A fitted model's guesses for possibly hypothetical materials (not simulated directly)

With ML-r2SCAN, we obtain for tetragonal Os2Pd3Cu (P4mm) an elastic constant C44 of 120.9 GPa. Calculations on O5Ag (Cmmm) with ML-r2SCAN yield an elastic constant C44 of 9.1 GPa. Calculations on trigonal HfTiSnC (P-3m1) with ML-r2SCAN yield an elastic constant C44 of 98.4 GPa. With ML-r2SCAN, we obtain for NaBO2 (I-42d) an elastic constant C44 of 107.6 GPa. With ML-r2SCAN, we obtain for tetragonal HfVAs (P4/nmm) an elastic constant C44 of 87.3 GPa. Calculations on Sc10Ta4NbAu (I4/mmm) with ML-r2SCAN yield an elastic constant C44 of 43.8 GPa. With ML-r2SCAN, we obtain for orthorhombic Tb2Pd2Zn (Immm) an elastic constant C44 of 20.1 GPa. Calculations on hexagonal Ba3Sb (P63/mcm) with ML-r²SCAN+rVV10 yield an elastic constant C44 of 11.2 GPa. Calculations on monoclinic V3WCr (C2/m) with ML-r2SCAN yield an elastic constant C44 of 45.8 GPa. With ML-r2SCAN, we obtain for monoclinic SrCaAl4O8 (P21) an elastic constant C44 of 53.3 GPa. Calculations on triclinic C8H8N2P (P-1) with ML-r²SCAN+rVV10 yield an elastic constant C44 of 6.8 GPa. With ML-r2SCAN, we obtain for orthorhombic Ba2PdGa3 (Imm2) an elastic constant C44 of 16.2 GPa.